Machine-learning estimates for materials that may not exist (not first-principles results).

| Compound | Symmetry | Functional | Absorption of a small sphere in water (700 to 1350 nm) [μm²/μm³] |
|---|---|---|---|
| Au<sub>4</sub>BaCa | P6/mmm | ML-r2SCAN | 9.7 |
| AlInPdZr | F-43m | ML-r2SCAN | 5.57 |
| Au<sub>3</sub>Mg<sub>9</sub>Y | P6<sub>3</sub>/m | ML-r2SCAN | 3.38 |
| Ga<sub>9</sub>Mn<sub>2</sub>Sc<sub>3</sub> | Immm | ML-r2SCAN | 3.97 |
| Au<sub>9</sub>Ca<sub>10</sub>Mg<sub>6</sub>Pd<sub>5</sub>Si<sub>20</sub> | P-4m2 | ML-r2SCAN | 7.49 |
| Au<sub>2</sub>MnNb<sub>3</sub> | P4/mmm | ML-r2SCAN | 4.04 |
| K3Mn4F12 | Im-3m | ML-r²SCAN+U | 8.6 |
| Ba<sub>7</sub>Ca<sub>3</sub>Mg<sub>2</sub> | R-3m | ML-r2SCAN | 8.24 |
| Ag<sub>3</sub>CaLi<sub>2</sub>Mg<sub>4</sub> | P-4m2 | ML-r²SCAN+rVV10 | 1.91 |
| BiGe<sub>4</sub>Mg<sub>5</sub> | P4/mmm | ML-r2SCAN | 1.13 |
| Au<sub>2</sub>Ba<sub>3</sub>In | P-3m1 | ML-r2SCAN | 8.53 |
| Al<sub>9</sub>Sc<sub>11</sub>Zn<sub>4</sub> | Cmmm | ML-r2SCAN | 4.49 |
| B<sub>4</sub>OsU | P4/nmm | ML-r2SCAN | 4.36 |
| MoZn2Al | I4/mmm | ML-r2SCAN | 7.16 |
| Ag<sub>3</sub>Hf<sub>3</sub>Zn<sub>11</sub> | Pbam | ML-r2SCAN | 4.69 |
| CaTiSe2 | R-3m | ML-r2SCAN | 12.5 |